Estimates for ideal, clean interfaces

the Ru₅Si₃(010)/Si₃Ge(112) [diamond structure (110)] interface was studied in ML-r2SCAN+rVV10 (remark: this method failed a lab check: work of separation), where its work per unit area to separate the interface into two free surfaces equals 4.36 J m-2.